Surrogate-model predictions for known or invented materials.

formula	symmetry	functional	highest polar longitudinal frequency [cm-1]
GeLiNO	Pca2₁	ML-r²SCAN	887
PuYO4	Cmc21	ML-r2SCAN and HSE06	722
Li2ZnPtTi2O8	P212121	ML-r²SCAN	815
O₆SiSrTe	P312	ML-r²SCAN	813
mercury scandium selenide (HgSc₂Se₄)	P4̄2m	ML-r2SCAN and r2SCAN+rVV10	295
Gd₂Se₁₄SiY₆	P3	ML-r²SCAN	412
Hf2Ni2InSb	P21	ML-r²SCAN	246
zinc fluoride	P6₃/mmc	ML-r2SCAN and r2SCAN+rVV10	516
sodium vanadium bromide (NaVBr₃)	P1	ML-r2SCAN+U+rVV10 and HSE06	267
LaMgO₆SrTa	P2₁	ML-r²SCAN	761
FeLiMgNiO₄	I4̄m2	ML-r2SCAN+U and PBEsol+U	665
ClSSr	Immm	ML-r2SCAN and r2SCAN+rVV10	414